| crystal | space group | system | method | result |
|---|---|---|---|---|
| LiInTe₂ | I-42d | antimony dopant on a tellurium site (SbTe) | ML-r2SCAN+rVV10, against HSE06's band edges | deepest defect transition level, from the nearer of the VBM and CBM 0.95 eV |
| PrMn₄Al₈ | I4/mmm | - | ML-DFT (r2SCAN) | ħω_p,min 2.30 eV |